BiInS2 (C2/m, #12) was studied in ML-r2SCAN+rVV10, where its bulk modulus equals 47.1 GPa.
CaCr3O6Sr (R-3m, #166) was studied in ML-r2SCAN+U, where its formation energy equals -2.59 eV per atom.
lead(001) on Ca-ended calcium stannate (010) (orthorhombic perovskite structure) was studied in ML-r2SCAN+rVV10 with HSE06 band edges, where its electron barrier equals 0.77 eV.
a film of rhombohedral aluminum fluoride (01-12) on cubic magnesium aluminate (110) was studied in ML-r2SCAN+rVV10 (remark: this method failed a lab check), where its work of separation equals 2.02 J/m².
Within ML-r2SCAN+rVV10 with HSE06 band edges, orthorhombic barium titanate (100) with a cubic lithium orthoniobate (100) overlayer is found to have a valence offset (film less substrate) of -0.37 eV.
AlSiSrON glass (23.7 at.% Al, 11.8 at.% Si, 5.3 at.% Sr, 48.5 at.% O and 10.7 at.% N) was studied in ML-r2SCAN meta-GGA (remark: a learned potential made the glass), where its formation energy equals -2.73 eV/atom.
Within ML-r2SCAN meta-GGA, the (210) surface of NbCrSi (Pnma) is found to have a surface energy of 2.22 J/m².
C2Nb4Si (P4/nmm, #129) was studied in ML-r2SCAN meta-GGA, where its bulk modulus equals 233 GPa.
crystalline Hf3Pd on amorphous Al2O3 with 4.5 O/nm² between them was studied in ML-r2SCAN meta-GGA (remark: a learned potential made the glass), where its unrelaxed work of separation equals 3.25 J/m².
A Ge(Cd) center in As4Cd3Cu6S12 (R3, #146) was studied in ML-HSE06 hybrid DFT (remark: further charges may be stable), where its transition level above valence band (0/-1) equals 1.29 eV.
Within ML-r2SCAN+rVV10, Cr2GeS6Zr (C2/c, #15) is found to have a predicted band gap of 0.34 eV.
Within ML-r2SCAN+rVV10 with HSE06 band edges, V(110) on Sr-ended SrZrO3(010) (orthorhombic perovskite structure) is found to have an electron barrier of 0.80 eV.
Mn2Be3CdGeTe4Se3 (Pmc21) was studied in ML-HSE06 with spin-orbit coupling where it matters, averaged at 300 K, over all directions, where its mean hole mass in HSE06 equals 0.46 mₑ.
Within ML-HSE06 hybrid DFT, Ag4TeBr10 (I4/m) is found to have a predicted band gap of 0.07 eV.
Within ML-r2SCAN+rVV10 with HSE06 band edges, Cmc21 Si2N2O(100) on Fm-3m Na2S(110), fit 3 is found to have a valence offset (film less substrate) of -1.23 eV.
an InxGa1−xAs (x = 0.6875)/Hg0.1875Cd0.3125Mg0.5S0.3125Se0.6875 heterostructure, (001) orientation, at the in-plane lattice constant of GaAs was studied in ML-HSE06 + SOC (remark: this method failed a lab check), where its hole barrier from the first layer into the second equals 1.28 eV.
Within ML-r2SCAN+U+rVV10, Y7Mn8SiTe8O48 (P1) is found to have a predicted band gap of 1.13 eV.
the crystalline ZrW–a-ZrO2 interface was studied in ML-r2SCAN meta-GGA (remark: a learned potential made the glass; this method failed a lab check), where its effective work function equals 3.64 eV.
Within ML-r2SCAN with HSE06 band edges, cadmium sulfide (0001) contacted by HfIr3 (remark: this method failed a lab check) is found to have an electron barrier of -0.18 eV.
Within ML-r2SCAN meta-GGA, ordered BaZn3In0.5Ga0.5 (Pm-3m, #221) is found to have a shear modulus of 26.9 GPa.
A (112) slab of Ga2HfMn (Pmc21, #26) was studied in an ML model of the study of adsorption in HSE06+D4 (starting from r2SCAN's structures), where its adsorption energy of H2O by HSE06+D4 equals -1.02 eV.
Within ML-r2SCAN+rVV10, CdI3InRb2Te (P212121, #19) is found to have an electron effective mass of 0.69 electron masses.
Within ML-r2SCAN+rVV10 with HSE06 band edges, orthorhombic lanthanum indate (100) with a trigonal barium antimonate (11-20) overlayer is found to have a valence offset (film less substrate) of -1.26 eV.
I4/mmm In(101) on Fm-3m PbTe(100) was studied in ML-r2SCAN+rVV10 with HSE06 band edges (remark: this method failed a lab check), where its electron barrier equals -0.33 eV.
Fm-3m LiBr(100) on F-43m ErNiSb(110) was studied in ML-r2SCAN+rVV10 with HSE06 band edges (remark: 4f levels left out), where its valence offset (film less substrate) equals -4.14 eV.
silicon strontium aluminum titanium oxide glass (Si0.71Sr0.18Al0.06Ti0.05O1.79) was studied in an ML model of a learned potential, where its density equals 2.70 g/cm³.
Within ML-r2SCAN meta-GGA, Al2Au6In3Nd4Te (Imm2, #44) is found to have a formation energy of -0.84 eV per atom.
Within ML-r2SCAN meta-GGA, a single oxygen impurity atom in Rh (Im-3m, #229) is found to have a heat of solution from its element of 0.87 eV.
Co12MoTi3 (R-3c, #167) was studied in ML-PBEsol + SOC, where its phonon-limited resistivity at 300 K equals 51 μΩ cm.
A (0001) slab of La5Pb3Zn (P63/mcm, #193) was studied in ML-r2SCAN meta-GGA, where its surface energy equals 0.81 J/m².
Ba2CoO7Ti2 (P-421m, #113) was studied in ML-r2SCAN+U and HSE06, where its electronic permittivity equals 3.55.
Ac2K4LaLuO8 (P2/m, #10) was studied in ML-r2SCAN meta-GGA, where its hole mass equals 2.20 m_e.